Approximate values from a learned model for real and hypothetical materials.

Calculations on Sr8Al (space group I4/mmm) with ML-DFT (r2SCAN) yield a universal anisotropy of 1.9.